Ir1 Se5 Y7 in Cmc2₁ by ML-r2SCAN -> formation energy per atom -1.72 eV atom⁻¹